Estimates, from a fitted model

For each compound: ML-estimated shear modulus [gigapascals]; ML-estimated bulk modulus [GPa]; ML-estimated average volume per atom [Å³]
ZnN0.05O0.95 = 44 141 12.1
Ga5Ag = 24 64 18.4
Ru0.25Fe0.75 = 100 180 12.4
NiK3Cl5 = 8 17.1 27
Hf3Si0.76Ge0.24C2 = 130 190 14.3
zircon-type titanium orthosilicate = 110 218 10.0
Pr0.59Ca0.41MnO3 = 80 156 11.3
BaPrFeMg0.1Cu0.9O5.15 = 65 111 13.0
AlMnN2 = 90 173 10.4
Ga0.18Al1.82O3 = 140 240 8.8
Ca0.98Sr0.02CO3 = 34 70 11.9
Ne0.95Ag0.05 = 1.8 1.95 18.4
Zn1.728Mn0.192Ti1.04O4 = 62 166 10.9
I2O7 = 24 28.2 14.4
EuPO3 = 37 72 14.9
Fe2.925Ca0.081Cu0.0276Mg0.0414Al1.9Si3O12 = 90 178 9.6